Estimates, from a fitted model

For each compound: ML-estimated formation enthalpy [eV/atom]; ML-estimated linear thermal expansion coefficient [ppm/K]; ML-estimated Debye temperature Θ_D [K]
Be2Bi2O5: -1.98 11.3 335
Mn<sub>0.9</sub>Nb<sub>0.1</sub>O: -2.04 11.4 470
K<sub>4</sub>Ho<sub>3</sub>I<sub>2</sub>Br<sub>3</sub>O<sub>12</sub>: -2.08 27.5 225
AsRhO<sub>4</sub>: -1.19 6.5 454
GdIr: -0.70 9.0 206
Rb<sub>4</sub>HoPdF<sub>9</sub>: -3.08 22.3 248
Cr<sub>2</sub>Rh: -0.05 10.5 441
Hf<sub>5</sub>Br<sub>7</sub> [Cc]: -1.31 19.1 176
CdCu: -0.04 22.9 231
neodymium cobalt manganese oxide (NdCo0.97Mn0.03O2.985): -2.59 10.2 452
Mg(GaH<sub>4</sub>)<sub>2</sub> [P-3m1]: 0.00 23.9 275
CuMoO<sub>2</sub>: -1.45 6.0 370
Cs<sub>3</sub>Au<sub>0.25</sub>Sb<sub>1.75</sub>Br<sub>9</sub>: -1.28 35.6 123
OOs2 [P-3m1]: -0.18 6.1 326
PrRhS<sub>3</sub>: -1.45 11.1 336
AlTa: -0.29 8.0 365
Ti<sub>15</sub>Ga<sub>14</sub>Pt: -0.54 11.6 418
LaAl<sub>4</sub>: -0.39 14.8 395
Rb<sub>4</sub>Mn<sub>2</sub>HI<sub>2</sub>Cl<sub>7</sub>: -1.69 30.3 155
Mo0.72Pt2.28: -0.23 8.5 311
AgAl<sub>3</sub>F<sub>10</sub>: -3.45 11.8 467
ScS<sub>2</sub> [P6/mmm]: -1.79 11.3 390
Na<sub>3</sub>MoN<sub>3</sub>: -0.47 23.5 389
HfO<sub>4</sub>Sr<sub>2</sub> [Pbam]: -3.53 10.0 425
Na<sub>2</sub>MgTe<sub>2</sub>H<sub>10</sub>O<sub>13</sub>: -1.39 21.8 439
Ce3Sn2: -0.78 14.4 188
Mn5Pb3: 0.04 19.6 206
Ca2Na3DyCl10: -2.46 27.5 240
Ca(HSe)2: -0.92 17.4 206
CrSb<sub>3</sub>: -0.06 13.1 247
NaGdAlF<sub>7</sub>: -3.94 14.1 395
MnTe<sub>0.25</sub>S<sub>0.75</sub>: -0.87 6.3 237